Crystal	Space group	System	Theory	Remark	Result
Pt2ScY2	P4/mbm	-	ML-r2SCAN	-	heat of formation -1.09 eV per atom
MgBr2·4H2O	Pbcn	-	ML-r²SCAN+rVV10	-	m_h 4.4 m0
amorphous Si0.72Mg0.2Al0.08O1.76	-	-	ML-r²SCAN+rVV10	a learned potential made the glass	density (d) 2.45 g/cc
Ba2YTiO6	Fm-3m	(110) surface	an ML model of the study of adsorption in HSE06+D4 (starting from r²SCAN's structures)	-	energy of adsorption of oxygen from D4-corrected HSE06 2.19 eV